| Formula | Symmetry | Method | Electronic permittivity by r2SCAN |
|---|---|---|---|
| CuZr2N3 | R3m | ML-r2SCAN | 10.0 |